Estimated by a model fitted to DFT

| Compound | Theory | Work of separation [J/m²] |
|---|---|---|
| SrSn (001) (Cmcm) on Tm (10-11) (P63/mmc) | surrogate r2SCAN+rVV10 | 1.62 |
| AlInAs2 (001) (P-4m2) [zincblende (100)] on ZnSe (110) (F-43m) | surrogate r2SCAN+rVV10 | 0.48 |